Estimates, from a fitted model

ML-estimated energy of formation [eV per atom]
B2Te3O9 (space group P2_1/c) = -1.65
Ca3La2O6 = -3.46
Gd3S4 = -2.35
Ce6Mn = -0.07
Ge2I = -0.14
CuNa2SnS4 = -0.82
CsS2 = -0.86
Cu3DyS3 = -1.04
CdHOF = -1.67
CeTi2S6 (space group C2/m) = -1.66
Tl2FeSnSe4 = -0.42
NbV3O10 = -2.45
Gd5C3 = -0.43
CsH3F4 = -2.04
KBrCl2 = -1.19
AgAlH2CO5 = -1.67
CoC2 = 0.29
Yb2Te5N13 = 0.19
Tm2Sb = -0.96
In7Te8 = -0.38
Ti2Sn2O7 (space group Fd-3m) = -2.56
Cs4CdBi2F12 = -2.65
MoI4 = -0.28
MnSi2 = -0.28